Estimated by a model fitted to DFT

| Formula | Theory | Remark | Result |
|---|---|---|---|
| P-3m1 ZrS2(0001) on R-3m Ba3P2O8(0001) | estimated r²SCAN+rVV10 | - | interface separation energy 0.26 J/m² |
| cubic Rb₂TeCl₆(100) on a tetragonal SrO₂(001) substrate | estimated r²SCAN+rVV10 | - | interface separation energy 0.19 J/m² |
| cubic PtAl(110) on a hexagonal PtSn(101̄0) substrate | estimated r²SCAN+rVV10 | - | interface separation energy 2.51 J/m² |
| face-centered cubic Pd(111) on a cubic Si(100) substrate | estimated r²SCAN+rVV10 | this method failed a lab check: work of separation | interface separation energy 3.84 J/m² |
| tetragonal Ni₃P(110) on a tetragonal BaO₂(110) substrate | estimated r²SCAN+rVV10 | this method failed a lab check: work of separation | interface separation energy 0.87 J/m² |
| L12 ScRh₃(100) on an orthorhombic perovskite NaMgF₃(101) substrate | estimated r²SCAN+rVV10 | this method failed a lab check: work of separation | interface separation energy 1.13 J/m² |
| tetragonal Ta₂B(101) on a cubic KMgF₃(100) substrate | estimated r²SCAN+rVV10 | this method failed a lab check: work of separation | interface separation energy 1.03 J/m² |
| hexagonal MoC(101̄1) on a C11b TaNi₂(001) substrate | estimated r²SCAN+rVV10 | - | interface separation energy 4.32 J/m² |
| cubic ScB₁₂(110) on a B2 PrCd(110) substrate | estimated r²SCAN+rVV10 | - | interface separation energy 3.23 J/m² |
| hexagonal Re(0001) on a cubic LaZn(100) substrate | estimated r²SCAN+rVV10 | - | interface separation energy 3.39 J/m² |
| face-centered cubic Pd(100) on a tetragonal ZnGeAs₂(110) substrate | estimated r²SCAN+rVV10 | this method failed a lab check: work of separation | interface separation energy 3.02 J/m² |
| cubic HfRu(110) on a cubic SrF₂(110) substrate | estimated r²SCAN+rVV10 | this method failed a lab check: work of separation | interface separation energy 0.87 J/m² |
| anti-ThCr2Si2-type Gd₂BiO₂(001) on a tetragonal AgAlSe₂(101) substrate | estimated r²SCAN+rVV10 | this method failed a lab check: work of separation | interface separation energy 1.91 J/m² |
| hexagonal MoSe₂(0001) on a cubic Xe(111) substrate | estimated r²SCAN+rVV10 | - | interface separation energy 0.16 J/m² |
| yellow TlI(010) on a trigonal CaSb₂O₆(101̄1) substrate | estimated r²SCAN+rVV10 | - | interface separation energy 0.42 J/m² |
| tetragonal SrO₂(001) on a cubic FeSi(100) substrate | estimated r²SCAN+rVV10 | - | interface separation energy 3 J/m² |
| monoclinic NbSe₃(001) on a cubic Y₂Ti₂O₇(100) substrate | estimated r²SCAN+rVV10 | this method failed a lab check: work of separation | interface separation energy 0.57 J/m² |
| Im-3m Ra(110) on Fm-3m SrO(100) | estimated r²SCAN+rVV10 | this method failed a lab check: work of separation | interface separation energy 0.38 J/m² |
| CoAl(110) on top of Ni₂Si(210) | estimated r²SCAN+rVV10 | this method has passed no lab check, and failed one on pairs that react | work of interfacial separation per unit area 3.87 J/m² |
| tetragonal TiAl(001) on a cubic Si(110) substrate | estimated r²SCAN+rVV10 | this method failed a lab check: work of separation | interface separation energy 4.37 J/m² |
| Pm-3m TiTc(100) on R-3m KNdS2(10-14) | estimated r²SCAN+rVV10 | this method failed a lab check: work of separation | interface separation energy 1.75 J/m² |
| Pm-3m TmTl(110) on P42/mnm GeO2(110) | estimated r²SCAN+rVV10 | this method failed a lab check: work of separation | interface separation energy 2.32 J/m² |
| Ag(111) on top of MoSi₂(101) | estimated r²SCAN+rVV10 | this method has passed no lab check, and failed one on pairs that react | work of interfacial separation per unit area 2.32 J/m² |
| orthorhombic YGe₃(010) on a cubic Li₂S(110) substrate | estimated r²SCAN+rVV10 | this method failed a lab check: work of separation | interface separation energy 1.14 J/m² |